the Pb(111)/Zr-ended SrZrO3(010) interface was studied in ML-r2SCAN+rVV10 with HSE06 band edges, where its φ_Bn equals 1.95 eV.

Within ML-r2SCAN+rVV10 with HSE06 band edges, the Pt(001)/quartz-type SiO2(0001) interface is found to have a φ_Bn of 3.36 eV.

Within ML-r2SCAN+rVV10 with HSE06 band edges, the NiAl(110)/LiNbO3(11−20) interface is found to have a φ_Bn of 0.75 eV.

Within ML-r2SCAN+rVV10 with HSE06 band edges, the Ni(111)/CaCO3(10−14) interface is found to have a φ_Bn of 3.71 eV.